Mo₅Ga₃Zr₉N₂₁ (No. 1)
functional: ML-r2SCAN meta-GGA
bare plasma frequency ωpl: 0.99 eV